None of the values below was calculated or measured; each is a machine-learned estimate of what the named method would yield. Some random noise has been added.

For the total binding energy (fully separated minus clustered, neutral charge states throughout) for a vacant site bordered by one B and three Ge in substitutional positions in diamond cubic silicon, the ML-predicted hybrid DFT (HSE06) value is 1.8 eV.
The entry for Va$_{Hf}$–Co$_{i}$ in HfO$_2$ (#29) records the ML-predicted hybrid DFT (HSE06) binding energy (positive if they attract) (between neutral defects) as 8.8 eV.
The ML-predicted hybrid DFT (HSE06) functional places the binding energy (positive if they attract) (between neutral defects) for the Cu–Sc complex (Cu_Hf–Sc_i) in ferroelectric orthorhombic hafnium(IV) oxide at 7.92 eV.
ML-predicted hybrid DFT (HSE06) puts the total binding energy (neutral cluster relative to all its separate neutral parts, positive if bound) for a vacant site bordered by two Be and one S in substitutional positions in diamond cubic Si (Fd-3m) at 5.75 eV.
With the ML-predicted DFT (r2SCAN) functional, the work of separation for Os(0001) on TiSi2(010) (C54 type) with 1.2e15 atoms/cm² of H where the two meet (remark: not checked against measurements) works out to 2.5 J m⁻².
The ML-predicted hybrid DFT (HSE06) result for the binding energy for neutral pair from neutral constituents (energy released on pairing) of the Ca_Zn-C_O complex in B4 zinc(II) oxide is -0.1 eV.
Density functional theory with ML-predicted DFT (r2SCAN) puts the best-site segregation energy (interface minus semiconductor interior) for substitutional Ga at the buried interface of TaPt2 (relaxed from COD 1523693)-covered Si(001) (remark: an idealized interface) at about -1.27 eV.
With the ML-predicted r²SCAN+rVV10 functional, the relaxed adhesion energy (work per area to split the interface, minimized over which surface keeps the impurity) for the Ag(001)/anti-rutile-structured Ti2N(101) junction incorporating 4.1 atoms/nm² of H (remark: this method has passed no lab check, and failed one on pairs that react) works out to 2.06 J m⁻².
The binding energy of the added interstitial for the defect in silicon (Si) made by adding one Ag atom in an interstitial position to a complex of one vacancy and four C on adjoining lattice sites (remark: all defects neutral), according to ML-predicted hybrid DFT (HSE06), is about 4.0 eV.
The value we adopt for the ML-predicted DFT (r2SCAN) relaxed interfacial work of separation of Ru(0001) in contact with C-terminated ζ-Fe2N-structured W2C(110) across an interface containing Ti at a dose of 7.5e14 cm^-2 (remark: not checked against measurements) is 3.89 J m⁻².
Using ML-predicted hybrid DFT (HSE06), we find that the pair binding energy for neutral defects (positive = bound) for a defect pair of a substitutional lithium impurity at the hafnium site and a hydrogen interstitial defect in HfO2 (Pca21, orthorhombic) is about 5.8 eV.
Within the ML-predicted hybrid DFT (HSE06) approximation, the pairing energy (positive if bound) for neutral pair from neutral constituents for Hf on Si's site next to interstitial Li in zinc-blende SiGe (F-43m, an ordered alloy) takes the value 0.60 eV.
For a system consisting of the Cr3Ga/Si(111) interface with F at an interstitial site (remark: an idealized interface), the ML-predicted DFT (r2SCAN) best-site segregation energy is -0.7 eV.
